Machine-learning estimates for real and hypothetical materials (not simulated directly):

Calculations on Sm2Fe15Al2N3(0001) (space group R-3m, no. 166) with ML-RPBE yield a S adsorption energy (RPBE) of -2.47 eV.
With ML-HSE, we obtain for C on Sb's site in Ga5Sb4P (space group I-4) (remark: further charges may be stable) a charge-state transition level (−/0) referenced to the VBM of 0.01 eV.